Machine-learning estimates, not calculations

We ran surrogate r2SCAN+rVV10 on SnO2 (100) deposited on Ag2SO4 (011) and found that its work of interfacial separation is 0.83 J m⁻².
When Na (110) deposited on BeS (110) is calculated with surrogate r2SCAN+rVV10 (remark: this method failed a lab check: work of separation), the work of interfacial separation is 0.42 J m⁻².
We ran surrogate r2SCAN+rVV10 on Pnma NiSi(111) on Fm-3m YSb(100) and found that its work of interfacial separation is 2.01 J m⁻².
We ran surrogate r2SCAN+rVV10 on NiB (111) deposited on In (101) and found that its work of interfacial separation is 1.63 J m⁻².
We ran surrogate r2SCAN+rVV10 on NiS (11-20) deposited on AuSn (10-11) and found that its work of interfacial separation is 1.1 J m⁻².
When SnTe (110) deposited on cubic ZrO2 (110) is calculated with surrogate r2SCAN+rVV10, the work of interfacial separation is 0.74 J m⁻².
We ran surrogate r2SCAN+rVV10 on Fd-3m LuRh2(110) on Fm-3m Ag(110) and found that its work of interfacial separation is 3.09 J m⁻².
When Au (111) deposited on PdCoO2 (01-15) is calculated with surrogate r2SCAN+rVV10, the work of interfacial separation is 2.1 J m⁻².
We ran surrogate r2SCAN+rVV10 on Pm-3m Sr3BiN(110) on I-42m NiSi3P4(102) and found that its work of interfacial separation is 1.18 J m⁻².
We ran surrogate r2SCAN+rVV10 on P63/mmc Ti2AlN(0001) on I4/mcm Ta2Si(101) and found that its work of interfacial separation is 4.19 J m⁻².
We ran surrogate r2SCAN+rVV10 on Ru (10-10) deposited on NbB (010) and found that its work of interfacial separation is 5.66 J m⁻².
We ran surrogate r2SCAN+rVV10 on TaGe2 (10-11) deposited on Mo2C (010) and found that its work of interfacial separation is 3.7 J m⁻².
We ran surrogate r2SCAN+rVV10 on Fm-3m Ag(111) on Pnma SrZnO2(001) (remark: this method failed a lab check: work of separation) and found that its work of interfacial separation is 1.13 J m⁻².
We ran surrogate r2SCAN+rVV10 on NiSb2 (101) deposited on Sr2TiO4 (001) (remark: this method failed a lab check: work of separation) and found that its work of interfacial separation is 0.51 J m⁻².
We ran surrogate r2SCAN+rVV10 on the Cr (110)–VSi2 (0001) interface (remark: this method has passed no lab check, and failed one on pairs that react) and found that its work of separation (WoS) is 4.71 J m⁻².
When Tc (10-11) deposited on BeO (10-10) is calculated with surrogate r2SCAN+rVV10 (remark: this method failed a lab check: work of separation), the work of interfacial separation is 1.53 J m⁻².